{"formula": "Cd3 Ga7 P3 Se3 Te6", "sg": "Cmcm", "case": "chromium incorporated on the gallium sublattice", "xc": "ML-DFT-HSE06", "remark": "further charges may be stable", "transition level below conduction band (0/-1) [eV]": 0.8}
{"formula": "chalcopyrite-ordered GaSb0.5As0.5", "case": "manganese incorporated on the gallium sublattice", "xc": "ML-DFT-HSE06", "remark": "further charges may be stable", "transition level below conduction band (0/-1) [eV]": 0.9}
{"formula": "Cu3GaAl2Se6", "sg": "C2", "case": "Cu vacancy", "xc": "ML-r²SCAN with HSE06 band edges", "remark": "further charges may be stable", "transition level below conduction band (0/-1) [eV]": 1.9}
{"formula": "BeCdSi2P4", "sg": "I-4", "case": "Al on Be's site", "xc": "ML-r²SCAN with HSE06 band edges", "remark": "further charges may be stable", "transition level below conduction band (0/-1) [eV]": 0.0}
{"formula": "Ga4 O7 Sn1", "sg": "Pmn2_1", "case": "antimony incorporated on the tin sublattice", "xc": "ML-DFT-HSE06", "remark": "further charges may be stable", "transition level below conduction band (0/-1) [eV]": 0.7}
{"formula": "silicon nitride", "sg": "P6_3/m", "case": "aluminum incorporated on the silicon sublattice", "xc": "ML-DD-RSH-CAM", "remark": "further charges may be stable", "transition level below conduction band (0/-1) [eV]": 5.5}
{"formula": "O6 Te1 Yb2", "sg": "P321", "case": "nitrogen incorporated on the oxygen sublattice", "xc": "ML-DFT-HSE06", "remark": "further charges may be stable", "transition level below conduction band (0/-1) [eV]": 1.8}
{"formula": "Cu1 Lu1 Se2", "sg": "P3m1", "case": "nickel incorporated on the copper sublattice", "xc": "ML-r²SCAN+rVV10 with HSE06 band edges", "remark": "further charges may be stable", "transition level below conduction band (0/-1) [eV]": 0.6}
{"formula": "MgZn7Se8", "sg": "C2", "case": "Zn vacancy", "xc": "ML-DFT-HSE06", "remark": "further charges may be stable", "transition level below conduction band (0/-1) [eV]": 1.9}
{"formula": "LaSbO4", "sg": "P21/c", "case": "N on O's site", "xc": "ML-DFT-HSE06", "remark": "further charges may be stable", "transition level below conduction band (0/-1) [eV]": 2.9}
{"formula": "Ba1 Hg1 Sm1 Te3", "sg": "Cmcm", "case": "potassium incorporated on the barium sublattice", "xc": "ML-r²SCAN+rVV10 with HSE06 band edges", "remark": "further charges may be stable; 4f levels left out", "transition level below conduction band (0/-1) [eV]": 1.1}
{"formula": "As2 In3 P1", "sg": "I-4m2", "case": "nitrogen incorporated on the phosphorus sublattice", "xc": "ML-r²SCAN+rVV10 with HSE06 band edges", "remark": "further charges may be stable", "transition level below conduction band (0/-1) [eV]": 0.0}
{"formula": "YSc3O6", "sg": "Ia-3", "case": "Zn on Sc's site", "xc": "ML-DFT-HSE06", "remark": "further charges may be stable", "transition level below conduction band (0/-1) [eV]": 4.4}
{"formula": "yttrium pentaphosphate", "sg": "C2/c", "case": "oxygen self-interstitial", "xc": "ML-r²SCAN with HSE06 band edges", "remark": "further charges may be stable", "transition level below conduction band (0/-1) [eV]": 4.7}
{"formula": "Ba2CaAl2As4", "sg": "C2/m", "case": "K on Ba's site", "xc": "ML-DFT-HSE06", "remark": "further charges may be stable", "transition level below conduction band (0/-1) [eV]": 0.8}
{"formula": "Ag2 Ba1 S3 Se1 Sn1", "sg": "P1", "case": "arsenic incorporated on the sulfur sublattice", "xc": "ML-DFT-HSE06", "remark": "further charges may be stable", "transition level below conduction band (0/-1) [eV]": 1.0}
{"formula": "rubidium tantalate", "sg": "C2/m", "case": "titanium incorporated on the tantalum sublattice", "xc": "ML-DD-RSH-CAM", "remark": "further charges may be stable", "transition level below conduction band (0/-1) [eV]": 4.4}
{"formula": "Cd2SnSiAs4", "sg": "I-4", "case": "C on As's site", "xc": "ML-DD-RSH-CAM", "remark": "further charges may be stable", "transition level below conduction band (0/-1) [eV]": 0.9}
{"formula": "gadolinium niobate", "sg": "P2/c", "case": "tungsten incorporated on the niobium sublattice", "xc": "ML-r²SCAN with HSE06 band edges", "remark": "further charges may be stable", "transition level below conduction band (0/-1) [eV]": 0.4}
{"formula": "As4 Cr3 S12", "sg": "C2/m", "case": "nitrogen incorporated on the sulfur sublattice", "xc": "ML-r²SCAN+rVV10 with HSE06 band edges", "remark": "further charges may be stable", "transition level below conduction band (0/-1) [eV]": 1.0}
{"formula": "C24H16Mo3N4O9", "sg": "C2", "case": "vacant oxygen site", "xc": "ML-DFT-HSE06", "remark": "further charges may be stable", "transition level below conduction band (0/-1) [eV]": 0.3}
{"formula": "Ge1 P1 Rb3 Se7", "sg": "P-1", "case": "arsenic incorporated on the selenium sublattice", "xc": "ML-r²SCAN+rVV10 with HSE06 band edges", "remark": "further charges may be stable", "transition level below conduction band (0/-1) [eV]": 1.2}
{"formula": "CuAl5Te8", "sg": "F-43m", "case": "Te on Cu's site", "xc": "ML-r²SCAN+rVV10 with HSE06 band edges", "remark": "further charges may be stable", "transition level below conduction band (0/-1) [eV]": 0.3}
{"formula": "tungsten trioxide", "sg": "P-1", "case": "niobium incorporated on the tungsten sublattice", "xc": "ML-r²SCAN with HSE06 band edges", "remark": "further charges may be stable", "transition level below conduction band (0/-1) [eV]": 2.1}